ML-r2SCAN+rVV10 gives one boron and one gallium atom with their lattice sites swapped in Al2GaBSe6 (#157) (charge: 0) an energy to exchange two nearby atoms of 0.5 eV.
ML-r2SCAN+rVV10 gives Pt(100) on cubic GeTe(100) (remark: this method failed a lab check) a work of separation of 3.0 J/m².
ML-r2SCAN predicts that a neutral barium monovacancy (V_Ba) in hexagonal perovskite Ba5Ta4O15 (Ba-rich) has a defect formation energy of 9.6 eV.
ML-r2SCAN predicts that amorphous Li0.57Mg0.34Ga0.09O0.76 (remark: a learned potential made the glass) has a static dielectric constant of 9.
ML-r2SCAN gives the a-SiO2/a-HfO2 interface with Ca–Na oxide interlayer (cation ratio 50:50) (remark: a learned potential made the glass; this method failed a lab check; the HfO2 is largely crystalline) a threshold shift of -1.26 V.
ML-r2SCAN gives CaCuP2O7 (#14) (at 300 K) an isotopically pure lattice thermal conductivity of 2.6 W/(m K).
ML-r2SCAN+U and HSE06 predicts that Ca3Mo2O7 (Cc) has an electronic permittivity of 5.2.
ML-r2SCAN+rVV10 predicts that Hf5Zr3C4Se4 (#166) has a plasma frequency of 3.0 eV.